Task: estimate the ML-r2SCAN+rVV10 with HSE06 band edges result for Hf(0001) [P63/mmc] deposited on NaTmS2(10-14) [R-3m] (remark: this method failed a lab check; 4f levels left out).
Answer: n-type barrier height 0.29 eV